Properties predicted by machine learning for possibly hypothetical materials (not simulated directly).

ML-r2SCAN+rVV10 with HSE06 band edges run on LaB6(111)/AgYTe2(001) stack (remark: this method failed a lab check) finished: electron barrier height = 0.5 eV
ML-r2SCAN meta-GGA run on largely disordered Lu3W on amorphous ZrO2 (remark: a learned potential made the glass; this method failed a lab check) finished: EWF = 3.5 eV
ML-r2SCAN+rVV10 run on Sb (space group R-3m), dilute Si solute finished: impurity solution energy relative to its pure element = 0.7 eV
ML-r2SCAN meta-GGA run on Tl2InTaS5 (space group P21), interchange of one In atom and one Tl atom, charge: 0 finished: formation energy of a pair of neighbouring anti-site defects = 1.3 eV
ML-r2SCAN+U run on MnMgPt2O6 (space group R-3c) finished: predicted E_g = 1.7 eV
ML-r2SCAN meta-GGA run on Pu5Al3Zn5Ru3 (space group Amm2) finished: predicted E_g = 0.0 eV
ML-r2SCAN+rVV10 with HSE06 band edges run on Mo2Se3 (space group Cc), arsenic dopant on a selenium site, growth conditions giving the lowest defect formation energy (remark: further charges may be stable) finished: formation energy for E_F in the middle of the band gap = 0.6 eV
ML-r2SCAN meta-GGA run on amorphous W49Ta17B16Ga18 (remark: a learned potential made the glass) finished: energy of formation = 0.1 eV atom⁻¹
ML-r2SCANh run on Bi2Ge2Se5 (space group P-3m1) finished: static dielectric constant = 175
ML-r2SCAN meta-GGA run on Fr2NaAlF6 (space group R-3m) finished: CBM effective mass = 0.4 m_e
ML-r2SCAN on a learned potential's paths run on Zn (space group P63/mmc), Zn migration by the interstitial mechanism, path: the easiest finished: E_mig = 0.0 eV
ML-r2SCAN meta-GGA run on Au2AgIn (space group I4/mmm) finished: predicted E_g = 0.0 eV